None of the values below was calculated or measured; each is a machine-learned estimate of what the named method would yield. Some random noise has been added.

The table lists the ML-predicted HSE06 pair binding strength (energy by which the neutral pair lies below its separate neutral constituents) for an interstitial Hf atom as a nearest neighbour of an interstitial W atom in In0.5Ga0.5As, with In and Ga in alternate (001) planes (the real alloy is mostly random) as 1.9 eV.
Using ML-predicted r2SCAN+rVV10, we find that the relaxed work of separation for TiN(001) bonded to Si-ended V3Si(111) (A15 structure) with Mn impurities at 7.9e14 cm⁻² in between (remark: this method has passed no lab check, and failed one on pairs that react) is 3.4 J/m2.
ML-predicted HSE06 puts the neutral-pair binding energy (positive when the pair is more stable than its separate neutral parts) for the Mo_i defect in the first coordination shell of a single As atom replacing Zr in ZrO2 at 2.93 eV.
Modelling the Ru(0001)-on-Ti-ended PbTiO3(100) (tetragonal perovskite structure) interface carrying C at a coverage of 0.90 ML (remark: not checked against measurements) with ML-predicted r2SCAN, one finds that the relaxed film-substrate work of separation is 1.0 J/m².
With ML-predicted r2SCAN, the solute segregation energy (energy with the dopant at its preferred interface site less that with it in the semiconductor) for the Si_Ge substitutional defect at the interface of Ge(110) with an overlayer of ErSi (remark: an idealized interface) is about 0.0 eV.
The ML-predicted HSE06 functional places the pair binding energy for the 1NN complex of one Re atom in place of a host W atom with As on the S sublattice in monolayer WS2 (remark: all defects neutral) at 1.2 eV.
System: the Nb_Si substitutional defect and substitutional Nb on the Ge site on neighbouring sites in SiGe (F-43m); functional: ML-predicted HSE06; binding energy (drop in energy from two distant neutral defects to one neutral pair): 0.8 eV.
The predicted defect binding energy (pair and separate parts all uncharged, positive means bound) for a pair of adjacent defects in Si comprising one Cu atom in an interstitial position and In substituting for Si, using ML-predicted HSE06, is 1.55 eV.
Note that the ML-predicted r2SCAN dopant segregation energy (best interface site relative to the semiconductor interior, negative if the interface is preferred) for substitutional B on the Si site at the buried interface of Y2In-covered Si(111) (remark: an idealized interface) is -1.1 eV.
Using ML-predicted r2SCAN, we find that the dopant segregation energy (best interface site relative to the semiconductor interior, negative if the interface is preferred) for one Mn atom in an interstitial position where CuAl (relaxed from COD 9017528) meets Si(111) (remark: an idealized interface) is -2.31 eV.
The ML-predicted r2SCAN data give the segregation energy (best interface site versus semiconductor bulk, negative values favour pile-up) for the S_i defect at the junction of Zr2Cu and Si(111) (remark: an idealized interface) as about -2.9 eV.
For reference, the ML-predicted HSE06 binding energy (separated minus paired, all defects neutral) for Hf0.5Zr0.5O2 in hafnia's polar orthorhombic form, with Hf and Zr in alternate (001) planes containing the Au_i defect and substitutional La on the Hf site as nearest neighbours is about 1.7 eV.
At the ML-predicted HSE06 level, the interstitial detachment energy (cost of moving the added interstitial far from the cluster, all species neutral) for the complex formed when F at an interstitial site joins a dopant-vacancy complex of composition Bi2V in Si is about 2.7 eV.
The short answer is that the ML-predicted HSE06 pair binding energy (neutral charge states, negative if unbound) for an interstitial Al atom as a nearest neighbour of the B-on-Al substitution in Al2O3 (C2/m) is 1.87 eV.
